Machine-learning estimates, not calculations

surrogate HSE06 predicts that Nb replacing a Ga atom beside B on the Ga site in zinc-blende GaAs has a binding energy (positive if they attract) (B_Ga(0) + Nb_Ga(0) → B_Ga–Nb_Ga(0)) of 0.07 eV.
estimated HSE06 predicts that Ag at a site normally held by Al and interstitial Co on neighbouring sites in α-Al2O3 has a binding energy evaluated at the valence band's top of 0.17 eV.
ML-predicted HSE06 predicts that a complex of a Li interstitial and an extra, interstitial Na atom in diamond cubic Si (Fd-3m) has a neutral complex dissociation energy of 0 eV.
ML-predicted HSE06 gives interstitial H next to interstitial K in α-quartz SiO2 a fixed-charge binding energy for H_i(-1) + K_i(-1) → H_i–K_i(-2) of -0.38 eV.